PdNiRu6 in P-6m2 by ML-r2SCAN => 550 nm reflectance 73.2 %
SmPt2Si2 in I4/mmm by ML-r2SCAN => 550 nm reflectance 46.4 %
Mg12Ga4Ni3Ag in I4/mmm by ML-r2SCAN => 550 nm reflectance 69.8 %
AgRhSb in F-43m by ML-r2SCAN => 550 nm reflectance 42.8 %
VTi3Ge4 in Pmmm by ML-r2SCAN => 550 nm reflectance 48.7 %
YPt7Sb2P2 in I4/mmm by ML-r2SCAN => 550 nm reflectance 58.8 %
Zn3Sn4 in I4/mmm by ML-r2SCAN => 550 nm reflectance 87.2 %
Zr4Al3 in P6/mmm by ML-r2SCAN => 550 nm reflectance 59.3 %
HfSn in Cmcm by ML-r2SCAN => 550 nm reflectance 48.4 %
MoIrB3 in Cmcm by ML-r2SCAN => 550 nm reflectance 54.8 %
Mg2AgAl5 in I4/mmm by ML-r2SCAN => 550 nm reflectance 82.9 %
PtRh2Te6 in P-31m by ML-r²SCAN+rVV10 => 550 nm reflectance 56.6 %
Ca2IrAgZn in Imm2 by ML-r2SCAN => 550 nm reflectance 48.4 %
PrRuPO in P4/nmm by ML-r2SCAN => 550 nm reflectance 42.9 %
Sm2Ni4Fe3 in P4_2/nmc by ML-r2SCAN => 550 nm reflectance 57.9 %
HfCa4Pu4 in I4/m by ML-r2SCAN => 550 nm reflectance 57.2 %
HfZr2Sc6In15B6 in Fm-3m by ML-r2SCAN => 550 nm reflectance 56.7 %
LaIrPdGe2 in R3 by ML-r2SCAN => 550 nm reflectance 44.1 %
Ba6CaY3Ga2Ag4 in P1 by ML-r2SCAN => 550 nm reflectance 51.0 %
BaPt2Bi2 in I4/mmm by ML-r2SCAN => 550 nm reflectance 48.2 %
Sc2BSb in P6_3/mmc by ML-r2SCAN => 550 nm reflectance 51.7 %
Ca5SrMg6 in P-31m by ML-r2SCAN => 550 nm reflectance 60.9 %
NbFe2W in Imm2 by ML-r2SCAN => 550 nm reflectance 56.8 %
Pt3NiGe3Sn2 in P-62m by ML-r2SCAN => 550 nm reflectance 58.6 %
Ni3Ge2 in Pnma by ML-r2SCAN => 550 nm reflectance 52.4 %
CaScAu2Ga2 in P-3m1 by ML-r2SCAN => 550 nm reflectance 50.3 %
Mo2PN in Imm2 by ML-r2SCAN => 550 nm reflectance 52.9 %
Ca2NiSi3 in P6/mmm by ML-r2SCAN => 550 nm reflectance 38.9 %
BaSr3Sb2Pd4 in C2/c by ML-r2SCAN => 550 nm reflectance 42.1 %
SrLaIr2 in P4/mmm by ML-r2SCAN => 550 nm reflectance 51.9 %
Ag2Rh4ISn3 in P-4m2 by ML-r2SCAN => 550 nm reflectance 48.3 %
SrSbTeO6 in P-31c by ML-r2SCAN => 550 nm reflectance 11.2 %